All results below come from a machine-learned surrogate that estimates what the named method would give; none is a calculation or measurement. Some random noise has been added.

If you need the interface segregation energy for the Ni_i defect at the interface of Si(001) with an overlayer of amorphous Ta0.7Ga0.3O2.2 (remark: an idealized interface; a learned potential made the glass), ML-r2SCAN gives -0.92 eV.
As for B on the Si sublattice at the interface of SiGe(110) with an overlayer of Hf5Si3 (Mn5Si3 type) (remark: an idealized interface), the segregation energy per dopant atom with ML-r2SCAN comes out at about -1.4 eV.
For a system consisting of the Ni(111)/rock salt-type VN(110) stack with H at 0.50 monolayer coverage between the layers (remark: this method has passed no lab check, and failed one on pairs that react), the ML-r2SCAN+rVV10 interfacial work of separation is about 2.39 J/m².
For N at an interstitial site and Bi substituting for Ti in adjacent positions in the SrTiO3 (I4/mcm) lattice, the ML-HSE06 pairing energy (isolated neutral defects minus neutral pair, positive if bound) is 2.9 eV.
The ML-r2SCAN relaxed work of separation for an overlayer of Ir(001) on rutile-type IrO2(101) with 10.9 N atoms per square nanometre at the buried interface (remark: not checked against measurements) is about 0.6 J/m².
At the ML-r2SCAN level, the bulk-to-interface segregation energy for an extra Ta atom between lattice sites at the interface of Bi on Ge(001) (remark: an idealized interface) is about -1.37 eV.
Using ML-r2SCAN, we find that the segregation energy (negative when the best interface site is more stable than a site inside the semiconductor) for Se on a host lattice site at the Pt3Si/SiGe(110) interface (remark: an idealized interface) is -2.28 eV.
Note on SiC(11-20) (4H structure) coated with In(101), with B impurities at 1.0e15 cm⁻² at the boundary (remark: not checked against measurements): relaxed separation work with ML-r2SCAN is about 1.3 J/m².
With exchange and correlation described by ML-HSE06, the defect-pair binding energy for an interstitial Pd atom and the P-on-Si substitution on neighbouring sites in SiC (F-43m) (remark: all defects neutral) is 1.2 eV.
Within the ML-r2SCAN approximation, the relaxed interfacial work of separation for a film of Ru(0001) on BaO-ended BaZrO3(001) (cubic perovskite structure) with 5.7 atoms of Cr per square nanometre at the interface (remark: not checked against measurements) takes the value 2.1 J/m².
For a system consisting of the C_Ge substitutional defect with the La-on-Ge substitution as its nearest neighbour in germanium (remark: all defects neutral), the ML-HSE06 pair binding energy is 1.5 eV.
The predicted binding energy (energy released when two neutral defects form a neutral pair) for the Zn interstitial immediately neighbouring the Mo_i defect in WS2 (P63/mmc), using ML-HSE06, is 2.9 eV.
